Task: estimate the ML-r2SCAN+rVV10 result for F4̄3m ZnS (110) deposited on Fm3̄m NaBr (110), fit 2.
Answer: shortest interatomic distance across the interface 2.59 Å

Task: estimate the ML-r2SCAN+rVV10 result for P63/mmc Ru(10-11) on Fm-3m Be2C(111).
Answer: shortest interatomic distance across the interface 2.19 Å

Task: estimate the ML-r2SCAN+rVV10 result for F4̄3m BP (110) deposited on I4₁/amd CaCrO₄ (101), fit 2.
Answer: shortest interatomic distance across the interface 1.45 Å

Q: What does ML-r2SCAN+rVV10 give for Imm2 Cu₂GeTe₃ (101) deposited on C2/m CoGe (110), fit 2?
A: The shortest interatomic distance across the interface is 2.36 Å.

Task: estimate the ML-r2SCAN+rVV10 result for P6/mmm YB₂ (112̄0) deposited on Fddd RuAl₂ (111).
Answer: shortest interatomic distance across the interface 2.09 Å

Task: estimate the ML-r2SCAN+rVV10 result for Fm3̄m TiC (100) deposited on Fd3̄m ZnGa₂O₄ (100).
Answer: shortest interatomic distance across the interface 1.87 Å

Q: What does ML-r2SCAN+rVV10 give for R3̄m RbPrSe₂ (101̄4) deposited on R3̄m Sb₂Te₂Se (0001)?
A: The shortest interatomic distance across the interface is 3.57 Å.

Task: estimate the ML-r2SCAN+rVV10 result for R3̄m Bi₄Se₃ (0001) deposited on P2₁/m V₂O₅ (001).
Answer: shortest interatomic distance across the interface 2.79 Å

Q: What does ML-r2SCAN+rVV10 give for Fm3̄m CrN (100) deposited on P4₂/mnm MgF₂ (110)?
A: The shortest interatomic distance across the interface is 2.11 Å.

Q: What does ML-r2SCAN+rVV10 give for F4̄3m ZnTe (110) deposited on I4/mmm KAgO (101)?
A: The shortest interatomic distance across the interface is 1.93 Å.

Task: estimate the ML-r2SCAN+rVV10 result for Fm-3m Cu(111) on F-43m CdS(110).
Answer: shortest interatomic distance across the interface 2.31 Å

Task: estimate the ML-r2SCAN+rVV10 result for I4/mcm Nb₅Si₃ (110) deposited on R3̄m MgAl₂Se₄ (0001).
Answer: shortest interatomic distance across the interface 2.64 Å

Task: estimate the ML-r2SCAN+rVV10 result for P3̄m1 Ge₂As₂Te₅ (0001) deposited on F4̄3m ZnSe (110).
Answer: shortest interatomic distance across the interface 3.42 Å

Q: What does ML-r2SCAN+rVV10 give for Fm3̄m Ca (111) deposited on P6₃/mmc Co (101̄0)?
A: The shortest interatomic distance across the interface is 2.71 Å.

Task: estimate the ML-r2SCAN+rVV10 result for P4/n SrBr2(110) on R-3m RbLaS2(10-14).
Answer: shortest interatomic distance across the interface 2.88 Å

Task: estimate the ML-r2SCAN+rVV10 result for Pm3̄m YB₆ (111) deposited on R3c LiNbO₃ (112̄0).
Answer: shortest interatomic distance across the interface 1.49 Å

Task: estimate the ML-r2SCAN+rVV10 result for Fm3̄m Li₂S (110) deposited on Fm3̄m Cu (110), fit 2.
Answer: shortest interatomic distance across the interface 2.28 Å

Q: What does ML-r2SCAN+rVV10 give for P63/mmc Os(0001) on Fm-3m SrF2(111)?
A: The shortest interatomic distance across the interface is 2.22 Å.

Q: What does ML-r2SCAN+rVV10 give for I4̄2m Cu₂ZnGeSe₄ (101) deposited on I4/mmm Ba₄As₂O (001)?
A: The shortest interatomic distance across the interface is 2.28 Å.

Task: estimate the ML-r2SCAN+rVV10 result for P21/m TaSe3(10-1) on Pm-3m HfIr3(111).
Answer: shortest interatomic distance across the interface 2.40 Å

Q: What does ML-r2SCAN+rVV10 give for P4₂/nmc ZrO₂ (001) deposited on R3̄m Sr₃V₂O₈ (0001)?
A: The shortest interatomic distance across the interface is 2.32 Å.

Task: estimate the ML-r2SCAN+rVV10 result for Fm3̄m Pt (100) deposited on P4₂/mnm NiF₂ (100).
Answer: shortest interatomic distance across the interface 2.24 Å

Q: What does ML-r2SCAN+rVV10 give for R3̄m KLaO₂ (101̄4) deposited on P2₁2₁2₁ BaGeO₃ (001)?
A: The shortest interatomic distance across the interface is 2.48 Å.

Q: What does ML-r2SCAN+rVV10 give for Im3̄m W (111) deposited on P3̄m1 Ba₅Nb₄O₁₅ (0001)?
A: The shortest interatomic distance across the interface is 2.02 Å.